Rough figures, taken from calculations and perturbed at random

## monoclinic HfO2, Ca on Hf's site next to Sr on Hf's site
approximate HSE06 results
remark: the host may rearrange around Ca_Hf–Sr_Hf(-1); the host may rearrange around Ca_Hf–Sr_Hf(-2)
thermodynamic charge transition level (-1/-2) from the valence band: 1.5 eV